These calculated values have been blurred a little, so none is exact

4H-SiC (P63mc), As on Si's site next to As on Si's site | approximate hybrid DFT (HSE06) (remark: a level of As_Si–As_Si(0) may be missing) | (2+/0) defect level above the top of the valence band 2.91 eV
monoclinic hafnium oxide (P21/c), Nb at the Hf position | approximate hybrid DFT (HSE06) | acceptor ionization energy (0/−) 4.58 eV